Task: estimate the ML-r2SCAN meta-GGA result for U2Pd2Sn (P4/mbm).
Answer: plasma energy 2.0 eV